# Learned estimates of DFT results (not calculations)

1. KMgBS3 (space group P2/m): ML-r2SCAN electronic permittivity 3.7
2. PrTaO4 (praseodymium orthotantalate) (space group #88): ML-r2SCAN electronic permittivity by r2SCAN 4.1
3. Nb4Cu3Ag9Te12Se4 (space group P-43m): ML-r2SCAN electronic permittivity by r2SCAN 7.2
4. Mg2Cd3In15As5O20 (space group #1): ML-r2SCAN electronic permittivity 6.3
5. CsLaO2 (space group #166): ML-HSE06 electronic permittivity 3.6
6. C16H14O4 (space group #2): ML-r2SCAN electronic permittivity by r2SCAN 3.1
7. Cs2NaVS4 (space group #70): ML-HSE06 electronic permittivity 3.5
8. HfAlZnGaAs4 (space group #121): ML-r2SCAN electronic permittivity by r2SCAN 11
9. Ni3TiO5 (space group #147): ML-HSE06 electronic permittivity 5.0
10. CaYFeMoO6 (space group #4): ML-HSE06, on the structure from r²SCAN+U electronic permittivity 5.6
11. AgGeTeO6 (space group C2/c): ML-HSE06 electronic permittivity 4.9
12. Li5Fe6TeO9 (space group #9): ML-r²SCAN and HSE06 electronic permittivity 4.5